Approximate values from a learned model for possibly hypothetical materials (not first-principles results)

With ML-HSE06 hybrid DFT, we obtain for monoclinic TlCrBr<sub>3</sub> (C2/m) a predicted energy gap of 2.5 eV.
Calculations on a stack with a mixed oxide of phosphorus (75%) and molybdenum (25%) between amorphous SiO<sub>2</sub> and amorphous HfO<sub>2</sub> with ML-r2SCAN meta-GGA (remark: a learned potential made the glass; this method failed a lab check; the HfO2 is largely crystalline) yield a threshold voltage shift ΔV<sub>th</sub> of -0.46 V.
Calculations on amorphous Ti-doped SiO<sub>2</sub> (12 cation % Ti) with ML-HSE06 hybrid DFT (remark: a learned potential made the glass) yield a predicted gap with tail states of 5.4 eV.
Calculations on Ni on H-terminated diamond(111) with ML-r2SCAN with HSE06 band edges (remark: this method failed a lab check) yield a φ<sub>Bn</sub> of 4.7 eV.
With ML-HSE06 hybrid DFT, we obtain for a (010)-oriented surface of triclinic C<sub>10</sub>H<sub>18</sub>Cu<sub>2</sub>N<sub>4</sub>O<sub>10</sub> (P-1) (from the bulk band edges) an ionization potential of 6.6 eV.
Calculations on a-As-Ge-Te (32 at.% Ge and 16 at.% Te, balance As) with ML-r2SCAN+rVV10 (remark: a learned potential made the glass) yield a material density of 5.1 g cm⁻³.
Calculations on a sodium vacancy in monoclinic Na<sub>3</sub>Ca<sub>2</sub>UO<sub>6</sub> (C2/m) with ML-HSE06 hybrid DFT (remark: further charges may be stable) yield a (+1/0) CTL above the VBM of 0.5 eV.
Calculations on monoclinic Nb<sub>2</sub>NiTe<sub>6</sub> (C2/m) with ML-r2SCAN+rVV10 yield an E<sub>f</sub> of -0.4 eV per atom.
With ML-r2SCAN with HSE06 band edges, we obtain for F on Se's site in SrCuScSe3 (P21/m) (in the growth that favours it most) (remark: further charges may be stable) a defect formation energy at mid-gap of 1.6 eV.
With ML-HSE06 + SOC, we obtain for the In<sub>0.375</sub>Ga<sub>0.625</sub>As<sub>0.6875</sub>Sb<sub>0.3125</sub>/Ga<sub>0.5</sub>In<sub>0.5</sub>As interface (substrate: InP(001)) (remark: this method failed a lab check) a barrier height for holes going from the first layer to the second layer of 0.4 eV.
Calculations on RbKNaTlF6 (P-1) with ML-r2SCAN meta-GGA yield a conduction-band effective mass of 0.9 m₀.
Calculations on orthorhombic Nb<sub>3</sub>Cr<sub>15</sub>Ga<sub>3</sub>Ir<sub>7</sub> (Pmma) with ML-r2SCAN meta-GGA yield an intraband plasma frequency of 2.1 eV.